Rough figures, taken from calculations and perturbed at random.

In the approximate HSE06 description of the V_Si–Hᵢ center in zincblende Si₀.₅Ge₀.₅ (an ordered alloy), the E_bind for neutral defects (energy cost of separating the pair) is 2.53 eV.
The transition level (2+/0) above Ev obtained with approximate r2SCAN for S on O's site next to Sn on Hf's site in monoclinic HfO2 (P21/c) (remark: a level of S_O–Sn_Hf may be missing) is 1.0 eV.
Based on approximate r2SCAN (VASP, relaxed), the shift in the Schottky barrier for electrons for a substitutional phosphorus impurity at the amorphous-Ti₀.₅₀Si₀.₅₀-on-Si contact (sample 17, atomic plane 2, Si site 4, first shell of 3 Ti and 3 Si) is estimated at about -0.1 eV.
When Br in an interfacial interstitial site of the Si₀.₅Ge₀.₅/Ge(001) heterostructure (1.55×10¹⁴ per cm²) (remark: the alloy is an ordered stand-in) is treated with approximate r2SCAN, the segregation energy from bulk Ge is 0.0 eV.
In this work, the solute partitioning energy from germanium into Si₀.₅Ge₀.₅ for Ga in place of Ge or Si at the interface of Si0.5Ge0.5 on Ge(001) (1.55×10¹⁴ per cm²) (remark: the alloy is an ordered stand-in) at the approximate HSE06 level is 0.1 eV.
For the bulk-to-site segregation energy of Ga for Ge in the film (site 6, with 7 Ti and 2 Si as neighbours) at a contact of amorphous Ti0.62(Si,Ge)0.38 on Si0.5Ge0.5, sample 4, approximate HSE06 (VASP, unrelaxed, k points: 2) yields about -0.58 eV.
The Schottky barrier Φn for ThGe(100) on In₄Te₃(010) (remark: this method failed a lab check: a barrier's change between two metals on one substrate), according to approximate r2SCAN+rVV10 with HSE06 band edges, is about 0.60 eV.
Next is Ca on Hf's site next to Lu on Hf's site in monoclinic HfO2 (P21/c) (remark: the host may rearrange around Ca_Hf–Lu_Hf(-1)), where approximate r2SCAN puts the transition level (−/3−) above Ev at about 1.32 eV.
If you need the Schottky barrier Φp for the ZrO₂/largely disordered IrZr interface, with 2 interfacial O atoms per nm² (remark: a learned potential made the glass; doubtful), approximate r2SCAN with HSE06 band edges gives 4.3 eV.
